Ru(NH3)4(HSO3)2 (#14) / ML-r2SCAN+rVV10 / electron band mass: 1.15 m0